Estimated by a model fitted to DFT

Task: estimate the surrogate r2SCAN+rVV10 result for Fm$\bar{3}$m Cu (110)/Pm$\bar{3}$m LuMg (100).
Answer: ideal work of separation 3.7 J/m^2